About these data: all values are estimated by a machine-learned model of the named method and are neither calculated nor measured. Some random noise has been added.

For the binding energy (neutral pair relative to its separate neutral parts, positive if bound) of a pair of adjacent defects in germanium comprising Se on a host lattice site and a single W atom replacing Ge, ML-estimated HSE06 yields 1.67 eV.
The table lists the ML-estimated HSE06 defect-pair binding energy for the nearest-neighbour configuration of substitutional Hf on the Y site and the Ba_Y substitutional defect in bixbyite Y2O3 (remark: all defects neutral) as about 4.9 eV.
In the ML-estimated HSE06 description of interstitial Ag adjacent to the W_i defect in quartz-type GeO2, the pair dissociation energy (energy needed to split the neutral pair into isolated neutral defects) is 0.9 eV.
Note on the TiN(001)/MgO(110) (rock salt structure) junction incorporating 0.12 ML of H (remark: this method failed a lab check: a work of adhesion's change between two substrates): film-substrate work of separation (including relaxation, with the impurity remaining on the surface where it is more stable) with ML-estimated r2SCAN+rVV10 is 1.5 J/m2.
The ML-estimated HSE06 number for the pair binding strength (energy by which the neutral pair lies below its separate neutral constituents) of a complex of Pt at a site normally held by Ge and one Ba atom in place of a host Ge atom at nearest-neighbour separation in SiGe (F-43m) is about 1.0 eV.
Property: sequential binding energy (energy with which the preformed neutral cluster holds one further neutral interstitial); system: interstitial Ti attached to a vacancy with four B on neighbouring lattice sites in Ge; ML-estimated HSE06 value: 4.4 eV.
The table lists the ML-estimated r2SCAN bulk-to-interface segregation energy for a single Mn interstitial at an interface site in the amorphous SiO1.22N0.52/SiGe(001) stack (remark: an idealized interface; a learned potential made the glass) as -0.82 eV.
Modelling a defect pair in SiGe, ordered as zinc blende (the real alloy is random) with Al at a site normally held by Si next to the B_i defect with ML-estimated HSE06, one finds that the pair binding energy (energy of the isolated neutral defects minus that of the neutral pair) is about 1.6 eV.
ML-estimated r2SCAN minimum segregation energy (interface minus semiconductor interior, at the most favourable site) for a single N interstitial where Ni2Si (Co2Si type) meets SiGe(001) (remark: an idealized interface): -2.0 eV.
If you need the work of separation (relaxed separated slabs minus the joined interface, per unit area, with the impurity on its preferred side) for an overlayer of TiAl(101) on TaB(111) (CrB structure) with S at 4.3 atoms per nm² at the buried interface (remark: not checked against measurements), ML-estimated r2SCAN gives 1.8 J/m2.
In ML-estimated HSE06, the pair dissociation energy (energy needed to split the neutral pair into isolated neutral defects) associated with the Cd-on-Si substitution directly beside Mn at a site normally held by Si in SiGe, ordered as zinc blende (the real alloy is random) is 0.21 eV.
If ML-estimated r2SCAN is used for the Ta interstitial at the interface that Si(111) forms with Ga (remark: an idealized interface), the resulting solute segregation energy (energy with the dopant at its preferred interface site less that with it in the semiconductor) is -3.0 eV.
In the case of one Ag atom in an interstitial position adjacent to Cr at an interstitial site in Si, the pair stabilization energy (energy saved by combining two neutral defects into a neutral complex) from ML-estimated HSE06 is 0.56 eV.
With the ML-estimated r2SCAN functional, the separation energy per unit area (after relaxation, impurity kept on the side that minimizes the energy) for Pt(001) on IrO2(110) (rutile structure) with 8.0 N atoms per square nanometre trapped beneath the film (remark: not checked against measurements) works out to 0.7 J/m2.
The ML-estimated r2SCAN bulk-to-interface transfer energy (dopant energy at the best interface site minus that in the semiconductor) for a single Au interstitial at the boundary between Si(110) and a film of CoSi (remark: an idealized interface) is -2.82 eV.
Note that the ML-estimated HSE06 neutral binding energy (referenced to the two isolated neutral defects, positive if pairing is favoured) for Ge (Fd-3m) containing the Na interstitial and Cl at an interstitial site as nearest neighbours is 1.0 eV.
The ML-estimated r2SCAN value of the relaxed separation energy per unit area for Re(0001) on AlN(11-20) (wurtzite structure) with 7.5e14 atoms/cm² of Ti where the two meet (remark: not checked against measurements) is 2.7 J/m2.
